# Neural-network predictions for known or invented materials

| Formula | Space group | Functional | Remark | Result |
|---|---|---|---|---|
| AgAu₃Se₆ (silver gold selenide) | C2, No. 5 | ML-r2SCAN and r2SCAN+rVV10 | - | electronic permittivity 16.5 |
| K₂Se (110) [Fm3̄m]/SrTiO₃ (110) [Pm3̄m] interface | - | ML-r2SCAN+rVV10 | this method failed a lab check | work of separation 0.74 J/m² |
| Lu₂Sc₂B₁₇Mo₃Rh₁₆ | R3m, No. 160 | ML-r2SCAN | - | predicted band gap 0.00 eV |
| diamond (111)–TiPt₃ interface | - | ML-r2SCAN with HSE06 band edges | this method failed a lab check | electron barrier 4.22 eV |